Estimated by a model fitted to DFT

Formula	Functional	Remark	Interface separation energy [J m-2]
Fddd TiSi2(001) on Fm-3m Co2FeGa(100)	ML-predicted r²SCAN+rVV10	-	4.14
cubic ScSe(100)/orthorhombic RuAs₂(101)	ML-predicted r²SCAN+rVV10	this method failed a lab check: work of separation	1.98